Estimates, from a fitted model

Ag₃EuNdCsTe₅ has an ML-estimated electron affinity of 3.05 eV at room temperature.